Machine-learning estimates for possibly hypothetical materials.

CdZnTe₂(100) (P-4m2) [zincblende (110)] grown on ZnO(0001)B (P6₃mc), fit 4 by ML-r2SCAN+rVV10 with HSE06 band edges => valence band offset (CdZnTe₂ relative to ZnO) 1.76 eV
EuN2P2 in I4/mmm, (112) surface by ML-r2SCAN => work function Φ 3.38 eV
K(110) on a MoB(112) substrate by ML-r2SCAN+rVV10 (remark: this method failed a lab check) => ideal work of separation 1.16 J m-2
LiNRu₇ in Amm2 by ML-r2SCAN => compression modulus 252 GPa
CoO₉SnTa₂V in P-1, 300 K by ML-r2SCAN+U => lattice thermal conductivity κ_pure of isotopically pure material 4.7 W m-1 K-1
a-Ga₁₅As₃₅Se₅₀ by ML-r2SCAN with HSE06's shift (remark: a learned potential made the glass; this method failed a lab check) => predicted Tauc gap 1.38 eV
Fm-3m KBr(100) on I4/mmm SrO2(001) by ML-r2SCAN+rVV10 (remark: this method failed a lab check) => ideal work of separation 0.29 J m-2
NSr₂ in R-3m, v(Sr) migration, path: the easiest by ML-r2SCAN+rVV10 on a learned potential's paths => activation barrier for hopping 0.77 eV
a-Ge₀.₅₃La₀.₃₉Sr₀.₀₈O₀.₉₇₃N₀.₅₀₁ by an ML model of a learned potential => dens. 5.12 g cm⁻³
Ag₅Au₂CrNb₂V₃ in P-6m2 by ML-r2SCAN => compression modulus 126 GPa
Dy₃S₆Y₂ in C2/m by ML-r2SCAN => compression modulus 80 GPa
CeO₂(110) (Fm-3m) grown on Si(100) (Fd-3m) by ML-r2SCAN+rVV10 with HSE06 band edges => valence band offset (CeO₂ relative to Si) -2.27 eV
Cl₂Co₂O₆SrTe₂ in P2₁, 300 K by ML-r2SCAN => lattice thermal conductivity κ_pure of isotopically pure material 1.18 W m-1 K-1
NaTlO₂(10-14) (R-3m)/SrIn₂O₄(101) (Pnma), fit 4 by ML-r2SCAN+rVV10 (remark: this method failed a lab check) => ideal work of separation 1.28 J m-2
Cu₂SSe₂Si in Cmc2₁, (130)-oriented surface by ML-r2SCAN+rVV10 => surface energy per unit area 0.50 J m-2
Ga₂SiTe₅ in C2/m by ML-r2SCAN+rVV10 => orientation-averaged linear expansion coefficient α(300 K) 12.8 10⁻⁶/K
Zn(0001) on SiO2(110) (rutile structure) by ML-r2SCAN+rVV10 with HSE06 band edges => Schottky barrier height for electrons 2.50 eV
CoSe₂Zr₆ in P-62m by ML-r2SCAN => compression modulus 129 GPa
interface between La₀.₈Mg₀.₂O₁.₄ and GaN by ML-r2SCAN with hybrid band edges (remark: a learned potential made the glass; this method failed a lab check) => conduction-band offset ΔE_c (La₀.₈Mg₀.₂O₁.₄ relative to GaN) 1.68 eV
CdGd₂S₄ in Fd-3m, (110)-oriented surface, from the bulk band edges by ML-r2SCAN+rVV10 => valence band maximum below the vacuum level 5.80 eV
V5N4 in I4/m, V migration by the vacancy mechanism, path: the easiest by ML-r2SCAN on a learned potential's paths => activation barrier for hopping 2.86 eV
HfRu on Ga2AsSb(001) by ML-r2SCAN => specific interfacial energy 0.97 J m-2
YSc3Pt4 in P4/mmm by ML-r2SCAN => plasma frequency 6.48 eV
Nb2AuSn in I4/mmm by ML-r2SCAN+rVV10, from the Fermi surface => mean free-carrier plasma frequency ω_pl 4.90 eV
B₃BaCo in Cmcm by ML-r2SCAN => predicted electronic band gap 0.00 eV
Ge₃K₂O₉Ti in P6₃/m by ML-r2SCAN => lattice contribution to the thermal conductivity at 300 K (directional average, single isotope per element, r2SCAN + BTE) 1.61 W m-1 K-1
Bi₂TeO₆(010) (Cmce) grown on AgScO₂(0001) (R-3m) by ML-r2SCAN+rVV10 with HSE06 band edges => valence band offset (Bi₂TeO₆ relative to AgScO₂) -1.50 eV
Bi₂Hf₆Ni in Cmmm by ML-r2SCAN => shear modulus 58 GPa
V2Ti3Nb2O12 in P21/c by ML-HSE06 => static relative permittivity 27.2
ferroelectric orthorhombic O₂Zr, Zn incorporated on the Zr sublattice, at the chemical potential limit most favorable to the defect by ML-r2SCAN with HSE06 band edges (remark: further charges may be stable) => ΔH_f (E_F = E_VBM + E_g/2) 0.52 eV
HfZr2Tl3Hg3F21 in Cmc21 by ML-r2SCAN => r2SCAN electronic dielectric constant 2.83
Gd2SCl4 in C2/c, (001) surface by ML-r2SCAN => valence band maximum below the vacuum level 7.37 eV